Surrogate-model predictions

zinc-blende GaAs, As_Ga-In_Ga complex by surrogate HSE06 (remark: shallow levels aren't counted) => transition level for +2/+1 relative to the VBM 0.46 eV